# Values estimated by a neural network for materials that may not exist (not calculations)

ML-r2SCAN+rVV10 run on GaPO4(10-12) deposited on Ca4Al6O13(100) (remark: this method failed a lab check) finished: work of separation W_sep = 1.8 J m-2
ML-HSE run on NaAu(IO3)4 (P1, triclinic), I-on-Au antisite defect (remark: further charges may be stable) finished: transition level ε(−/0) measured from the VBM = 2.7 eV